At the ML-r2SCAN level, NaBiTe₂O₈ in I-4 shows an energy offset of the second conduction band from the first of 1.7 eV.
At the ML-r2SCAN+rVV10 with HSE06 band edges level, fcc Al(100) on a trigonal GeO₂(10-11) substrate (remark: this method failed a lab check) shows a Schottky barrier to the valence band of 5.1 eV.
According to ML-r2SCAN, PuRuAu in P-62m has a magnetization M of 1.25 μ_B/atom.
According to ML-r2SCAN+U, Ca₂ThMoO₆ in P2₁/c has a phonon free energy F_ph(1000 K) of -255 meV/atom.
At the ML-r2SCAN level, BeAl₄Ga₂Ir₄W₂ in Pmmn shows a R at λ = 633 nm of 49 %.
According to ML-r2SCAN, YW₂Si₂ in I4/mmm has a Debye temperature of 374 K.
At the ML-r2SCAN level, ScYSe₃ in Ibca shows a phonon free energy F_ph(1000 K) of -421 meV/atom.
According to ML-r2SCAN+U, RaPbCaFeO₆ in F-43m has a C12 of 94 GPa.
At the ML-r2SCAN level, a neutral Ba vacancy in BaPdGa3 in I4mm (Ba-rich) shows a change in net magnetisation of 0.0 μ_B.
At the ML-r2SCAN+U level, AgCuF4 in I4/mcm shows a VLT (10 nm film) of 89 %.
According to ML-r2SCAN, Ca₃AsRh₄ in Pmmm has a Debye-averaged speed of sound of 2.7 km/s.
At the ML-r2SCAN+rVV10 level, As₇H₇ClN₂ in P-1 shows a density of states effective mass of holes of 2.5 mₑ.